{"compound": "Mg3Cu6In", "space_group": "P-4", "method": "ML-r²SCAN", "intraband plasma frequency [eV]": 5.68}
{"compound": "triclinic B2Cu2O5", "space_group": "P-1, triclinic", "method": "ML-r²SCAN+U+rVV10", "bulk modulus K [GPa]": 93}
{"compound": "amorphous N75Si12B8H5 at 1.779 g/cm³", "method": "ML-r²SCAN+rVV10", "remark": "a learned potential made the glass", "energy of formation from the elements [eV per atom]": -0.29}
{"compound": "Cd (0001)–GaN (11−20) (wurtzite structure) interface", "method": "ML-r²SCAN+rVV10 with HSE06 band edges", "Schottky barrier Φn [eV]": 1.11}
{"compound": "(20-1) monoclinic BiCo2Ga2Y2 surface", "space_group": "C2/m, monoclinic", "method": "ML-r²SCAN", "work function [eV]": 3.36}
{"compound": "rhombohedral F16Hg3MgPb3Zn", "space_group": "R-3m, rhombohedral", "method": "ML-r²SCAN", "heat of formation [eV per atom]": -2.35}
{"compound": "amorphous SnZnGeOx (Sn:Zn:Ge = 58:29:13)", "method": "ML-r²SCAN", "remark": "a learned potential made the glass", "ε(0)": 13.9}
{"compound": "(01-12) rhombohedral As2BaFe2O8 surface", "space_group": "R-3, rhombohedral", "system": "from the bulk band edges", "method": "ML-HSE06", "ionization energy [eV]": 5.71}